Approximate values from a learned model for possibly hypothetical materials (not simulated directly)

* ZnFe(O2)Cl5 in Imma, No. 74: ML-r2SCAN+U (remark: without LO-TO splitting) top optical phonon 1253 cm⁻¹
* AlHfVO6 in Pna21, No. 33: ML-r2SCAN (remark: without LO-TO splitting) top optical phonon 870 cm⁻¹
* Y3InS6 in R3, No. 146: ML-r2SCAN (remark: without LO-TO splitting) top optical phonon 323 cm⁻¹
* Ba3Bi3TaSi2S14 in P321, No. 150: ML-r2SCAN+U (remark: without LO-TO splitting) top optical phonon 566 cm⁻¹